Estimated by a model fitted to DFT

ML-HSE06 hybrid DFT gives Fe on Ga's site next to Mn on Ga's site in wurtzite GaN (space group P63mc) (remark: shallow levels aren't counted) an acceptor ionization energy (0/-) of 1.59 eV.

surrogate HSE06 hybrid DFT predicts that the $\mathrm{Mn_{i}}$–$\mathrm{P_{C}}$ center in 4H-SiC has a binding energy E$_b$ (isolated defects minus complex) for neutral pair from neutral constituents of 0.65 eV.

surrogate HSE06 hybrid DFT gives the $\mathrm{Re_{Ga}}$–$\mathrm{Ge_{Ga}}$ center in beta-Ga$_2$O$_3$ (space group C2/m) (remark: shallow levels aren't counted) a transition level ε(4+/3+) measured from the VBM of 1.14 eV.

ML-HSE06 hybrid DFT gives Mg on Si's site next to interstitial N in beta-Si3N4 (space group P63/m) a binding energy E$_b$ (isolated defects minus complex) for ($\mathrm{Mg_{Si}}$–$\mathrm{N_{i}}$) (q = +2) formed from $\mathrm{Mg_{Si}}$ (q = 0) + $\mathrm{N_{i}}$ (q = +2) of 3.04 eV.

estimated HSE06 hybrid DFT predicts that the $\mathrm{F_{i}}$–$\mathrm{Co_{i}}$ center in hexagonal GeO$_2$ (remark: shallow levels aren't counted) has a transition level ε(+/0) measured from the VBM of 3.09 eV.

estimated HSE06 hybrid DFT predicts that Ca on Hf's site next to interstitial Mn in monoclinic HfO2 (space group P21/c) (remark: shallow levels aren't counted) has a transition level ε(+/0) measured from the VBM of 2.54 eV.

ML-predicted HSE06 hybrid DFT predicts that Cl on S's site next to Sc on W's site in 2H-WS2 (space group P63/mmc) has a binding energy E$_b$ (isolated defects minus complex) for ($\mathrm{Cl_{S}}$–$\mathrm{Sc_{W}}$) (q = 0) formed from $\mathrm{Cl_{S}}$ (q = +1) + $\mathrm{Sc_{W}}$ (q = -1) of 1.11 eV.

estimated HSE06 hybrid DFT gives the $\mathrm{Li_{i}}$–$\mathrm{Mg_{La}}$ center in A-type La$_2$O$_3$ a binding energy E$_b$ (isolated defects minus complex) for neutral pair from neutral constituents of 4.91 eV.

estimated HSE06 hybrid DFT gives the $\mathrm{N_{i}}$–$\mathrm{Be_{i}}$ center in wurtzite AlN (space group P6$_3$mc) a binding energy E$_b$ (isolated defects minus complex) for ($\mathrm{Be_{i}}$–$\mathrm{N_{i}}$) (q = +3) formed from $\mathrm{Be_{i}}$ (q = +2) + $\mathrm{N_{i}}$ (q = +1) of -1.05 eV.

ML-estimated HSE06 hybrid DFT predicts that the $\mathrm{S_{P}}$–$\mathrm{Nb_{Ga}}$ center in zinc-blende GaP (space group F$\bar{4}$3m) (remark: shallow levels aren't counted) has a transition level ε(2+/+) measured from the VBM of 0.47 eV.

ML-HSE06 hybrid DFT predicts that the $\mathrm{Sc_{Al}}$–$\mathrm{Ge_{Al}}$ center in zinc-blende AlAs has a binding energy E$_b$ (isolated defects minus complex) for ($\mathrm{Ge_{Al}}$–$\mathrm{Sc_{Al}}$) (q = +1) formed from $\mathrm{Ge_{Al}}$ (q = +1) + $\mathrm{Sc_{Al}}$ (q = 0) of 0.03 eV.

ML-estimated HSE06 hybrid DFT predicts that N on O's site next to interstitial Ni in MgO (space group Fm-3m) has a binding energy E$_b$ (isolated defects minus complex) for ($\mathrm{N_{O}}$–$\mathrm{Ni_{i}}$) (q = +3) formed from $\mathrm{N_{O}}$ (q = +1) + $\mathrm{Ni_{i}}$ (q = +2) of 0.26 eV.

estimated HSE06 hybrid DFT predicts that the $\mathrm{P_{O}}$–$\mathrm{Ag_{Al}}$ center in α-Al$_2$O$_3$ (space group R$\bar{3}$c) (remark: shallow levels aren't counted) has a transition level ε(5+/4+) measured from the VBM of 0.55 eV.

ML-HSE06 hybrid DFT gives the $\mathrm{S_{O}}$–$\mathrm{Cd_{Zr}}$ center in HfZrO$_4$ (space group Pc) (an ordered alloy) (remark: shallow levels aren't counted) a transition level ε(2-/4-) measured down from the CBM of 0.06 eV.

ML-estimated HSE06 hybrid DFT gives the $\mathrm{Ta_{Be}}$–$\mathrm{F_{O}}$ center in wurtzite BeO (remark: shallow levels aren't counted) a transition level ε(3+/2+) measured from the VBM of 3.18 eV.

ML-predicted HSE06 hybrid DFT gives Sc on Al's site next to Si on Al's site in rhombohedral LaAlO3 (space group R-3c) a binding energy E$_b$ (isolated defects minus complex) for ($\mathrm{Sc_{Al}}$–$\mathrm{Si_{Al}}$) (q = +1) formed from $\mathrm{Sc_{Al}}$ (q = 0) + $\mathrm{Si_{Al}}$ (q = +1) of 0.1 eV.

ML-estimated HSE06 hybrid DFT gives the $\mathrm{Te_{Ge}}$–$\mathrm{Te_{Ge}}$ center in diamond-cubic Ge a binding energy E$_b$ (isolated defects minus complex) for ($\mathrm{Te_{Ge}}$–$\mathrm{Te_{Ge}}$) (q = +2) formed from $\mathrm{Te_{Ge}}$ (q = +2) + $\mathrm{Te_{Ge}}$ (q = +2) + 2 e⁻ of -0.13 eV.

ML-predicted HSE06 hybrid DFT gives tantalum diffusing interstitially in orthorhombic Si$_2$N$_2$O (q=+1) a migration barrier of 0.88 eV.

surrogate r2SCAN meta-GGA gives vacancy-assisted diffusion of substitutional gallium on silicon sites in orthorhombic NiSi a migration barrier of 1.69 eV.

surrogate HSE06 hybrid DFT gives the $\mathrm{Pd_{Si}}$–$\mathrm{Au_{Si}}$ center in c-Si a binding energy E$_b$ (isolated defects minus complex) for p-type limit, E$_F$ = E$_v$ of 1.24 eV.

estimated r2SCAN meta-GGA predicts that silicon diffusing interstitially in zinc-blende GaAs (q=+1) has a migration barrier of 0.86 eV.

ML-HSE06 hybrid DFT gives the $\mathrm{Na_{i}}$–$\mathrm{Be_{i}}$ center in cubic diamond (C) (remark: shallow levels aren't counted) a transition level ε(+/0) measured from the VBM of 5.02 eV.

ML-estimated HSE06 hybrid DFT predicts that nickel diffusing interstitially in bixbyite In$_2$O$_3$ (q=0) has a migration barrier of 0.92 eV.

ML-HSE06 hybrid DFT predicts that the $\mathrm{Sc_{B}}$–$\mathrm{P_{N}}$ center in BN (space group F$\bar{4}$3m) (remark: shallow levels aren't counted) has a transition level ε(+/0) measured from the VBM of 1.16 eV.